{"compound": "ScGaAl2O6", "space_group": "R-3", "method": "ML-r2SCAN meta-GGA", "mean κ_lat at 300 K with no phonon–isotope scattering (r2SCAN phonon BTE) [W/(m K)]": 13.8}
{"compound": "beryllium iodide", "space_group": "P3m1", "system": "at 300 K", "method": "ML-r2SCAN+rVV10", "isotopically pure lattice thermal conductivity [W/(m K)]": 3.11}
{"compound": "zinc gallate", "space_group": "Fd-3m", "system": "temperature: 300", "method": "ML-r2SCAN meta-GGA", "mean κ_lat at 300 K with no phonon–isotope scattering (r2SCAN phonon BTE) [W/(m K)]": 24.0}
{"compound": "bismuth vanadate", "space_group": "P-43m", "method": "ML-r2SCAN meta-GGA", "mean κ_lat at 300 K with no phonon–isotope scattering (r2SCAN phonon BTE) [W/(m K)]": 1.39}
{"compound": "MgPtO3", "space_group": "C2/m", "method": "ML-r2SCAN meta-GGA", "mean κ_lat at 300 K with no phonon–isotope scattering (r2SCAN phonon BTE) [W/(m K)]": 20.7}
{"compound": "In3NaSe5", "space_group": "P1", "method": "ML-r2SCAN+rVV10", "mean κ_lat at 300 K with no phonon–isotope scattering (r2SCAN phonon BTE) [W/(m K)]": 0.86}
{"compound": "BaLaAuTeS2", "space_group": "Cmcm", "method": "ML-r2SCAN+rVV10", "mean κ_lat at 300 K with no phonon–isotope scattering (r2SCAN phonon BTE) [W/(m K)]": 1.35}
{"compound": "YInCoAu3S6", "space_group": "Cmc21", "system": "temperature: 300", "method": "ML-r2SCAN+rVV10", "mean κ_lat at 300 K with no phonon–isotope scattering (r2SCAN phonon BTE) [W/(m K)]": 1.20}
{"compound": "silver indium tungstate", "space_group": "C2/c", "system": "temperature: 300", "method": "ML-r2SCAN meta-GGA", "mean κ_lat at 300 K with no phonon–isotope scattering (r2SCAN phonon BTE) [W/(m K)]": 2.77}
{"compound": "SnBeN2", "space_group": "I-42d", "system": "temperature: 300", "method": "ML-r2SCAN+rVV10", "mean κ_lat at 300 K with no phonon–isotope scattering (r2SCAN phonon BTE) [W/(m K)]": 32.1}
{"compound": "BeZnSe2", "space_group": "P-4m2", "system": "at 300 K", "method": "ML-r2SCAN meta-GGA", "isotopically pure lattice thermal conductivity [W/(m K)]": 25.9}
{"compound": "RaZr3MnPoN2O9", "space_group": "Cm", "method": "ML-r2SCAN meta-GGA", "mean κ_lat at 300 K with no phonon–isotope scattering (r2SCAN phonon BTE) [W/(m K)]": 2.06}